## LaPN2 (C2/c)
ML-r2SCAN results
remark: without LO-TO splitting
ω_max(Γ): 1041 cm-1